These calculated values have been blurred a little, so none is exact

- 4H-SiC, P_C-P_C complex: approximate HSE06 binding energy (Fermi level at the conduction band's bottom) -0.22 eV
- monoclinic ZrO2 (P21/c), nearest-neighbor pair of Ga substituting for Zr and substitutional Al on the Zr sublattice: approximate HSE06 0/-2 thermodynamic level below the CBM 3.64 eV